Calculated results with some random noise added

| Crystal | Space group | Case | Functional | Remark | Result |
|---|---|---|---|---|---|
| sinoite (Si₂N₂O) | - | Al_Si–F_O pair | approximate HSE06 | - | (0/2−) transition level above the valence band 5.27 eV |
| CaF₂ | Fm-3m | v_F–v_F pair | approximate HSE06 | - | (+/0) donor level above the valence band 7.08 eV |
| monoclinic HfO₂ | P2₁/c | Al_Hf–Liᵢ pair | approximate HSE06 | - | (+/0) donor level above the valence band 0.38 eV |
| MgO | - | Al_Mg–v_O pair | approximate HSE06 | - | (3+/2+) triple donor level above the valence band 1.74 eV |
| HfZrO4 | Pc | Al on Zr's site next to Ta on Hf's site, an ordered alloy | approximate HSE06 | the host may rearrange around Al_Zr–Ta_Hf(+2) | (2+/+) double donor level above the valence band 0.15 eV |
| c-BN | - | Be_B–v_N pair | approximate HSE06 | Be_B–v_N(-2) has rearranged away from the named sites | (−/2−) double acceptor level above the valence band 5.76 eV |
| GaN | - | Ge_Ga–Li_Ga pair | approximate HSE06 | - | (+/0) donor level above the valence band 0.28 eV |
| cubic diamond (C) | - | As_C–P_C pair | approximate HSE06 | As_C–P_C(0) has rearranged away from the named sites; the host may rearrange around As_C–P_C(0) | (2+/0) transition level above the valence band 2.21 eV |
| cubic Sc₂O₃ | Ia-3 | Si_Sc–v_O pair | approximate HSE06 | - | (+/−) transition level above the valence band 4.8 eV |
| β-Si3N4 | P63/m | Al on Si's site next to Ge on Si's site | approximate HSE06 | - | (0/−) acceptor level above the valence band 0.94 eV |
| HfSiO₄ | I4₁/amd | Ti_Hf–v_Hf pair | approximate HSE06 | Ti_Hf–v_Hf(-4) may not be converged | (2−/4−) transition level above the valence band 1.82 eV |
| 4H-SiC | P6₃mc | B_Si–Fᵢ pair | approximate HSE06 | B_Si–F_i can rearrange into a lower defect | (0/2−) transition level above the valence band 2.12 eV |
| monoclinic ZrO2 | P21/c | Ge on Zr's site next to N on O's site | approximate HSE06 | Ge_Zr–N_O(+5) has rearranged away from the named sites | (5+/4+) transition level above the valence band 0.06 eV |
| monoclinic Ga₂O₃ | - | Be_Ga–v_Ga pair | approximate HSE06 | Be_Ga–v_Ga(+1) can rearrange into a lower defect; a lower state of Be_Ga–v_Ga(+1) may be missing; Be_Ga–v_Ga(0) can rearrange into a lower defect; Be_Ga–v_Ga can rearrange into a lower defect | (+/0) donor level above the valence band 1.68 eV |
| α-Al₂O₃ | R-3c | Y_Al–v_Al pair | approximate HSE06 | Y_Al–v_Al(+1) can rearrange into a lower defect; the host may rearrange around Y_Al–v_Al(+1); Y_Al–v_Al can rearrange into a lower defect | (+/0) donor level above the valence band 0.95 eV |
| GaSb | - | Ga_Sb–v_Sb pair | approximate HSE06 | Ga_Sb–v_Sb(-3) can rearrange into a lower defect; the host may rearrange around Ga_Sb–v_Sb(-3); Ga_Sb–v_Sb can rearrange into a lower defect | (−/3−) transition level above the valence band 0.52 eV |